These calculated values have been blurred a little, so none is exact.

The entry for the In₀.₉₃₇₅Al₀.₀₆₂₅As–Al₀.₁₂₅Ga₀.₈₇₅As₀.₀₆₂₅Sb₀.₉₃₇₅ heterointerface grown on GaSb(001) records the approximate HSE06+SOC electron barrier from the first layer into the second as about 0.90 eV.
Method: approximate HSE06+SOC; property: electron barrier from the first layer into the second; structure: the Ge₀.₉₆₈₇₅Sn₀.₀₃₁₂₅–Si₀.₂₈₁₂₅Ge₀.₇₁₈₇₅ heterointerface grown on Si₀.₂₅Ge₀.₇₅(001); value: about -0.35 eV.
System: In0.5Ga0.5As0.875Sb0.125/In0.375Ga0.625As0.8125Sb0.1875 on InP(001); functional: approximate HSE06+SOC; electron barrier from the first layer into the second: 0.02 eV.
Going by approximate dielectric-dependent hybrid+SOC, the electron barrier from the first layer into the second for the La₀.₅Y₀.₅Al₀.₂₅Sc₀.₇₅O₃–LaSc₀.₇₅Y₀.₂₅O₃ heterointerface grown on PbSn₀.₅Ti₀.₅O₃(001) (remark: this method failed a lab check: barrier for electrons) should be 0.0 eV.
